Machine-learning estimates for possibly hypothetical materials

Calculations on the (101) surface of CdSnAs2 in I-42d (from the bulk band edges) with ML-r²SCAN+rVV10 yield a VBM depth below vacuum of 4.67 eV.
With ML-HSE06, we obtain for the monoclinic Sr3Lu2O6 (001) surface in C2/m, monoclinic (from the bulk band edges) a VBM depth below vacuum of 4.70 eV.
Calculations on the orthorhombic LiWVO6 (130) surface in Pbcn, orthorhombic (from the bulk band edges) with ML-HSE06 yield a VBM depth below vacuum of 9.52 eV.
Calculations on the hexagonal La3AgSiS7 (11-20) surface in P63, hexagonal (from the bulk band edges) with ML-r2SCAN yield a VBM depth below vacuum of 4.66 eV.
With ML-r2SCAN, we obtain for the monoclinic C10H22N2O4Zn (021) surface in C2/c, monoclinic (from the bulk band edges) a VBM depth below vacuum of 5.75 eV.
With ML-HSE06, we obtain for the rhombohedral B4C (01-15) surface in R-3m, rhombohedral (from the bulk band edges) a VBM depth below vacuum of 6.20 eV.
With ML-r²SCAN+rVV10, we obtain for the tetragonal Ba5Sn4S13 (110) surface in I4/mmm, tetragonal (from the bulk band edges) a VBM depth below vacuum of 5.72 eV.
With ML-HSE06, we obtain for the hexagonal Ba3B2S6 (11-22) surface in P6122, hexagonal (from the bulk band edges) a VBM depth below vacuum of 5.50 eV.
Calculations on the cubic ScAgTe2 (211) surface in F-43m, cubic (from the bulk band edges) with ML-HSE06 yield a VBM depth below vacuum of 5.51 eV.
With ML-r2SCAN, we obtain for the tetragonal Ra3Sc2O6 (103) surface in I4/mmm, tetragonal (from the bulk band edges) a VBM depth below vacuum of 3.24 eV.
Calculations on the trigonal Mg2Hg8GeSeS11 (10-10) surface in P3m1, trigonal (from the bulk band edges) with ML-r²SCAN+rVV10 yield a VBM depth below vacuum of 5.86 eV.
With ML-HSE06, we obtain for the (010) surface of Ca2YInTe5 in Cmc21 (from the bulk band edges) a VBM depth below vacuum of 5.84 eV.
Calculations on the triclinic Ba2V3CuAg3P2O17 (-111) surface in P-1, triclinic (from the bulk band edges) with ML-HSE06 yield a VBM depth below vacuum of 7.18 eV.
With ML-r2SCAN, we obtain for the (111) surface of Tl2Mo4O15 in P-1 (from the bulk band edges) a VBM depth below vacuum of 7.99 eV.
Calculations on the orthorhombic Ag2GeTe2Se (110) surface in Cmc21, orthorhombic (from the bulk band edges) with ML-HSE06 yield a VBM depth below vacuum of 5.41 eV.
With ML-HSE06, we obtain for the triclinic KRb3AgBiTe (010) surface in P-1, triclinic (from the bulk band edges) a VBM depth below vacuum of 2.71 eV.